Compound & Symmetry & Theory & Theoretical maximum power conversion efficiency of a 0.5 μm thick solar cell from direct absorption [%] \\
\hline
Sr5SSe4 & No. 87 & ML-r²SCAN shifted to the HSE06 gap + SOC & 0.7 \\
SmAl2O4Cl & No. 215 & ML-r²SCAN shifted to the HSE06 gap & 0.0 \\
NdIrW2O6 & No. 164 & ML-r²SCAN shifted to the HSE06 gap & 11.0 \\
Tl9Fe5Ru2Br27 & No. 12 & ML-r²SCAN+U+rVV10 shifted to the HSE06 gap & 18.4 \\